Estimates, from a fitted model

Columns: ML-estimated formation enthalpy [eV/atom]; ML-estimated bulk modulus [GPa]
AlSc$_3$ -0.38 68
Ca$_2$Te$_7$V$_2$ [P$\bar{1}$, #2] -0.79 34.4
NaDyF$_4$ -4.0 76
AlH$_2$ 0.00 22.4
Ag3Si [Pmmn] 0.04 107
Cu$_3$F$_{11}$Na$_2$Sm -2.7 62
BO$_2$ -2.0 15.8
zinc(II) nitrate -0.63 27.1
Bi$_2$GeS$_4$ -0.36 39.0
Nd$_4$P$_3$S$_7$ -1.7 65
O8Zr3 -3.2 167
Ti$_{0.2}$Pd$_{0.8}$F$_4$ [Fdd2, #43] -1.7 25.0
AgSn -0.01 62
Dy15Nb2Al10 -0.40 68
Fe$_2$Ni$_2$O$_5$ -1.5 183
gallium trihydride [Fd$\bar{3}$m, #227] 0.18 9.7